Formula & Space group & Functional & Static relative permittivity \\
\hline
K$_2$Mn(MoO$_4$)$_2$·2H$_2$O & P$\bar{1}$ & ML-r2SCAN+U and HSE06 & 6.7 \\
LuBMnSnO$_6$ & Cc & ML-r2SCAN+U and HSE06 & 12.0 \\
Tl$_2$C$_2$O$_4$ & Pbam & ML-DFT (r2SCAN) & 15.1 \\
IO$_2$F & Immm & ML-r2SCAN and r2SCAN+rVV10 & 21.2 \\
Zn$_7$Sb$_7$C$_3$F$_{36}$ & Pmn2$_1$ & ML-DFT (r2SCAN) & 9.4 \\
BiN$_2$ & C2/m & ML-r2SCAN and r2SCAN+rVV10 & 24.2 \\
CdHAsTeO$_6$ & P2$_1$ & ML-r2SCAN and HSE06 & 11.5 \\
MoTiPdO$_6$ & C2/c & ML-DFT (r2SCAN) & 35.7 \\
Al2MgF6 & P-1 & ML-r2SCAN+U and HSE06 & 5.81 \\
Mg2TeSe & P1 & ML-r2SCAN and r2SCAN+rVV10 & 7.2 \\
ordered Sr$_{0.5}$Ca$_{0.5}$Al$_2$O$_4$ & P2$_1$ & ML-DFT (r2SCAN) & 9.5 \\
Mn2V2Co7O17 & P-6m2 & ML-r2SCAN+U and HSE06 & 12.1 \\